Predictions of a model fitted to DFT (not calculations).

## NbRh3/O-terminated diamond(001) metal-semiconductor junction
ML-r²SCAN with HSE06 band edges results
remark: this method failed a lab check
n-type Schottky barrier height: 3.4 eV

## cubic Pt3Sn7 in Im-3m
ML-DFT-r2SCAN results
orientation-averaged linear expansion coefficient α(300 K): 15 ×10⁻⁶ K⁻¹

## Mg12BeS13 in R3
ML-DFT-r2SCAN results
modulus of rigidity (G): 25 GPa

## trigonal Ba8Nb7O24(01-13) surface in P-3m1
an ML model of the study of adsorption in HSE06+D4 (starting from r²SCAN's structures) results
energy change on hydrogen adsorption using the HSE06 hybrid functional with Grimme's D4 dispersion: -0.5 eV

## orthorhombic As4Sr3 in Fdd2, germanium-on-arsenic substitution (Ge_As)
ML-r²SCAN+rVV10 with HSE06 band edges results
remark: further charges may be stable
(0/-) level relative to the valence band maximum: 0.6 eV

## Ba2ZnAs2 in Ibam, As migration by the interstitial mechanism, path: the easiest
ML-HSE06 on a learned potential's paths results
diffusion barrier: 0.6 eV

## monoclinic Al2GeN4Zn in Pc
ML-DFT-r2SCAN results
modulus of rigidity (G): 119 GPa

## orthorhombic potassium triniobate in Cmcm
ML-DFT-r2SCAN results
estimated bandgap: 3.1 eV

## trigonal Al2F9Mo in P-3m1
ML-r²SCAN+U results
bulk modulus B_0: 115 GPa

## NbN/AlN(000-1) metal-semiconductor junction
ML-r²SCAN with HSE06 band edges results
remark: this method failed a lab check
n-type Schottky barrier height: 2.2 eV

## rhombohedral LaRbSe2(0001) surface in R-3m, from the bulk band edges
ML-r²SCAN+rVV10 results
ionization energy: 2.3 eV

## amorphous Ir71Li23Nb6
ML-DFT-r2SCAN results
remark: a learned potential made the glass
formation energy: -0.1 eV per atom

## LiB3N in P-3m1, (10-12) surface, from the bulk band edges
ML-DFT-HSE06 results
ionization energy: 5.2 eV

## tetragonal Co2Sb2Y in I4/mmm
ML-DFT-r2SCAN results
modulus of rigidity (G): 45 GPa

## BaMn3O4 in P-62c, (10-11) surface
ML-DFT-r2SCAN results
surface energy: 0.9 J/m²

## orthorhombic In2IrPtSn2(001) surface in Amm2
ML-DFT-r2SCAN results
surface energy: 0.9 J/m²